Surrogate-model predictions

ML-estimated r2SCAN gives In migration by the interstitial mechanism in MoS2 (P63/mmc) (bulk 2H, charge +3) a migration enthalpy of 1.31 eV. ML-predicted HSE06 predicts that interstitial Ti in the 0 charge state in 4H-SiC has a long-range migration barrier of 2.67 eV. ML-r2SCAN predicts that interstitial Te diffusion in Al2O3 (C2/m) (θ-phase, charge +2) has a migration energy of 0.88 eV.